Crystal & Symmetry & Theory & Average linear CTE at 300 K (r2SCAN) [ppm/°C] \\
\hline
orthorhombic HfZrFe2C3 & Cmcm & ML-r2SCAN, quasi-harmonic to first order & 6.2 \\